Machine-learning estimates, not calculations

ML-hybrid DFT (HSE06) gives the Zn(C)–Sb(C) center in 4H-silicon carbide a binding energy (positive if they attract) (between neutral defects) of 2.7 eV.
ML-estimated hybrid DFT (HSE06) gives the Ti(Ge)–Bi(Ge) center in diamond-cubic germanium (No. 227) a binding energy (positive if they attract) (Bi_Ge(+1) + Ti_Ge(0) → Bi_Ge–Ti_Ge(+1)) of 0.14 eV.